Surrogate-model predictions

Pm-3m RuAl(110) on R3c Ag3AsS3(11-20)
functional: estimated r2SCAN+rVV10
remark: this method failed a lab check: work of separation
work of separation per unit area: 1.9 J/m2

hexagonal HfB2(0001) on cubic LaH2(111)
functional: estimated r2SCAN+rVV10
work of separation per unit area: 3.38 J/m2

orthorhombic IrSi(101) on tetragonal BPO4(100)
functional: estimated r2SCAN+rVV10
remark: this method failed a lab check: work of separation
work of separation per unit area: 0.46 J/m2

hexagonal InN(0001)A on rhombohedral CrI3(0001)
functional: estimated r2SCAN+rVV10
work of separation per unit area: 0.36 J/m2

I41/a HfGeO4(001) on Pnma PbBr2(100)
functional: estimated r2SCAN+rVV10
work of separation per unit area: 0.35 J/m2

D022 NbGa3(001) on rhombohedral InF3(0001)
functional: estimated r2SCAN+rVV10
remark: this method failed a lab check: work of separation
work of separation per unit area: 1 J/m2

Pm-3m ZrRu(110) on Pnma GdGaO3(100)
functional: estimated r2SCAN+rVV10
remark: this method failed a lab check: work of separation
work of separation per unit area: 2.36 J/m2

orthorhombic antiperovskite Sr3SiO(010) on cubic SrSe(100)
functional: estimated r2SCAN+rVV10
work of separation per unit area: 0.65 J/m2

AuCu3-type TmIn3(110) on hexagonal Zr(10-11)
functional: estimated r2SCAN+rVV10
work of separation per unit area: 2.8 J/m2

NaTl-type LiGa(111) on cubic CdSe(111)A
functional: estimated r2SCAN+rVV10
remark: this method failed a lab check: work of separation
work of separation per unit area: 1.11 J/m2

trigonal Co2AlSi2(01-11) on cubic KMgF3(100)
functional: estimated r2SCAN+rVV10
remark: this method failed a lab check: work of separation
work of separation per unit area: 0.68 J/m2

cubic YPt3(100) on tetragonal RbAgO(110)
functional: estimated r2SCAN+rVV10
remark: this method failed a lab check: work of separation
work of separation per unit area: 1.16 J/m2

face-centered cubic Ag(110) on hexagonal TaS2(0001)
functional: estimated r2SCAN+rVV10
work of separation per unit area: 1.34 J/m2

cubic RhSi(110) on orthorhombic AgCuS(010)
functional: estimated r2SCAN+rVV10
remark: this method failed a lab check: work of separation
work of separation per unit area: 1.63 J/m2

orthorhombic ZrPtGe(001) on tetragonal SmSF(001)
functional: estimated r2SCAN+rVV10
remark: this method failed a lab check: work of separation
work of separation per unit area: 1.41 J/m2

orthorhombic BaTiO3(010) on cubic RbF(100)
functional: estimated r2SCAN+rVV10
work of separation per unit area: 0.68 J/m2

cubic YB6(110) on bcc Nb(100)
functional: estimated r2SCAN+rVV10
work of separation per unit area: 4.53 J/m2

Imma BaAg2(011) on P4/mbm V3B2(100)
functional: estimated r2SCAN+rVV10
work of separation per unit area: 2.13 J/m2

Ca(001)/Ta-ended ε-Fe2N-type Ta2N(10−11) interface
functional: estimated r2SCAN+rVV10
remark: this method has passed no lab check, and failed one on pairs that react
interface separation energy: 2.51 J/m2

fcc Au(111) on monoclinic MgGeO3(110)
functional: estimated r2SCAN+rVV10
remark: this method failed a lab check: work of separation
work of separation per unit area: 0.65 J/m2

I4/mmm Y2BiO2(103) on Fm-3m KF(100)
functional: estimated r2SCAN+rVV10
remark: this method failed a lab check: work of separation
work of separation per unit area: 0.6 J/m2

hexagonal Hf(0001) on tetragonal TiAl(001)
functional: estimated r2SCAN+rVV10
work of separation per unit area: 4.34 J/m2

P41212 Ti5Si4(001) on Pm-3m ScRh3(110)
functional: estimated r2SCAN+rVV10
work of separation per unit area: 5.13 J/m2

I4/mmm In(001) on Fm-3m ScSe(100)
functional: estimated r2SCAN+rVV10
work of separation per unit area: 0.9 J/m2

cubic TiC(100) on orthorhombic PtGeSe(010)
functional: estimated r2SCAN+rVV10
remark: this method failed a lab check: work of separation
work of separation per unit area: 0.83 J/m2

tetragonal InBi(001) on hexagonal Ti3Se4(10-10)
functional: estimated r2SCAN+rVV10
work of separation per unit area: 0.82 J/m2

Fddd TiSi2(111) on Fm-3m Co(100)
functional: estimated r2SCAN+rVV10
work of separation per unit area: 4.27 J/m2

orthorhombic SrNbO3(100) on tetragonal BiOCl(001)
functional: estimated r2SCAN+rVV10
remark: this method failed a lab check: work of separation
work of separation per unit area: 0.79 J/m2

trigonal Zr5Te6(11-20) on AlB2-type YSi2(11-20)
functional: estimated r2SCAN+rVV10
work of separation per unit area: 1.41 J/m2

Pb(001) on InTaO4(−111) (wolframite structure)
functional: estimated r2SCAN+rVV10
remark: this method failed a lab check: a work of adhesion's change between two substrates
interface separation energy: 0.48 J/m2

Pm-3m PdCu3(100) on Pa-3 CuS2(100)
functional: estimated r2SCAN+rVV10
work of separation per unit area: 1.93 J/m2

Cu(001)/rhombohedral trifluoride-type AlF3(01−12) interface
functional: estimated r2SCAN+rVV10
remark: this method failed a lab check: a work of adhesion's change between two substrates
interface separation energy: 0.38 J/m2